Estimated by a model fitted to DFT

Calculations on the Nb_Sn-Te_O complex in tetragonal rutile SnO2 with surrogate HSE06 (remark: shallow levels aren't counted) yield a transition level above valence band (+7/+5) of 0.28 eV.
With ML-estimated HSE06, we obtain for the In_Hf-Ni_Hf complex in monoclinic HfO2 (remark: shallow levels aren't counted) a transition level above valence band (0/-1) of 0.99 eV.
With ML-estimated HSE06, we obtain for the C_O-Cl_i complex in monoclinic ZrO2 [P2_1/c] (remark: shallow levels aren't counted) a transition level above valence band (+5/+3) of 2.43 eV.
Calculations on the Bi_C-H_i complex in cubic C [Fd-3m] with ML-HSE06 yield a binding energy (positive if they attract) (Bi_C(+1) + H_i(+1) → Bi_C–H_i(+2)) of -0.24 eV.
Calculations on the Cl_O-F_O complex in alpha-BeO with surrogate HSE06 yield a binding energy (positive if they attract) (between neutral defects) of 3.08 eV.
With surrogate r²SCAN, we obtain for Cl migration by the vacancy mechanism in MgO [Fm-3m] (rock-salt, on O's site, paired with a vacancy of O, charge +3) a migration barrier of 2.27 eV.
With ML-estimated HSE06, we obtain for the In_Ti-Mg_Ti complex in anatase TiO2 a binding energy (positive if they attract) (In_Ti(-1) + Mg_Ti(+1) → In_Ti–Mg_Ti(0)) of 0.44 eV.
Calculations on the Mg_In-Nb_In complex in cubic In2O3 with ML-HSE06 yield a binding energy (positive if they attract) (between neutral defects) of 2.75 eV.